Surrogate-model predictions for possibly hypothetical materials (not simulated directly)

| crystal | space group | case | theory | change of the net moment by a vacancy [μB] |
|---|---|---|---|---|
| Fe$_{3}$Ir$_{2}$TeS$_{12}$ | P2$_{1}$/m, no. 11 | neutral S vacancy defect | ML-r2SCAN+rVV10 | 0.006 |